Surrogate-model predictions

| Formula | Functional | Remark | Work of separation [J/m²] |
|---|---|---|---|
| tetragonal FePt (001) grown on marcasite-type CuSe₂ (101) | ML-predicted r²SCAN+rVV10 | - | 3.3 |
| Im-3m Na(110) on Fm-3m NaH(100) | ML-predicted r²SCAN+rVV10 | this method failed a lab check: work of separation | 0.24 |
| cubic Sr₃SnO (100) grown on tetragonal Hf₅Te₄ (100) | ML-predicted r²SCAN+rVV10 | - | 0.72 |
| Td-WTe₂ (001) grown on rhombohedral Sr₂NBr (10-14) | ML-predicted r²SCAN+rVV10 | this method failed a lab check: work of separation | 0.49 |
| Fddd TiSi2(001) on I4/mmm MoSi2(101) | ML-predicted r²SCAN+rVV10 | - | 3.25 |
| Pnma Pt2Ge3(100) on Pbcn W2C(111) | ML-predicted r²SCAN+rVV10 | - | 3.89 |
| rhombohedral BiI₃ (0001) grown on cubic K₂O (111) | ML-predicted r²SCAN+rVV10 | - | 0.36 |
| Pm-3m ThTe(111) on R-3c FeBO3(0001) | ML-predicted r²SCAN+rVV10 | this method failed a lab check: work of separation | 3.06 |
| P63/mmc CrSb(10-10) on I4/mcm Mo2B(001) | ML-predicted r²SCAN+rVV10 | - | 3.46 |
| AgMg (110) in contact with PbF₂ (111) | ML-predicted r²SCAN+rVV10 | this method failed a lab check: a work of adhesion's change between two substrates | 0.98 |
| β-Mo₂N (001) grown on orthorhombic SrBi₂Ta₂O₉ (100) | ML-predicted r²SCAN+rVV10 | this method failed a lab check: work of separation | 2.09 |
| P21/c Co2Al9(001) on P-3m1 Ti2O(0001) | ML-predicted r²SCAN+rVV10 | - | 4.18 |
| orthorhombic Pt₃Ge₂ (101) grown on hexagonal WC (10-11) | ML-predicted r²SCAN+rVV10 | - | 3.24 |
| pyrite-type PdAs₂ (111) grown on hexagonal TaB₂ (10-11) | ML-predicted r²SCAN+rVV10 | - | 2.16 |
| tetragonal Co₂B (110) grown on cubic ScPtSb (110) | ML-predicted r²SCAN+rVV10 | this method failed a lab check: work of separation | 3.16 |
| bcc Na (110) grown on hexagonal GaS (0001) | ML-predicted r²SCAN+rVV10 | this method failed a lab check: work of separation | 0.5 |